Compound; Space group; Method; Effective mass of electrons [m₀]
Li25Zr12CN23; Cm, no. 8; ML-r2SCAN; 0.9
Cs2ZnSnSe4; P21, no. 4; ML-HSE06 with spin-orbit coupling where it matters, over all directions; 0.4
MgB4O7; Cmcm; ML-r2SCAN; 0.7
thallium trichloride (TlCl3); R-3c, no. 167; ML-r²SCAN+rVV10; 0.4